Estimated by a model fitted to DFT

ML-predicted r2SCAN+rVV10 predicts that tetragonal NbIr(100)/trigonal TiTe$_2$(0001) has a separation work of 2.01 J m-2.